ML estimates for known or invented materials.

ML-r²SCAN, without spin-orbit coupling, over all directions gives cubic PuSb<sub>4</sub>O<sub>12</sub> (Im-3, cubic) an effective mass of electrons of 3.2 m_e.

ML-r2SCAN predicts that the V<sub>N</sub><sup>0</sup> defect in monoclinic LuWN<sub>3</sub> (P2<sub>1</sub>/m, monoclinic) (N-rich regime) has a defect formation enthalpy ΔH<sub>f</sub> of 2.61 eV.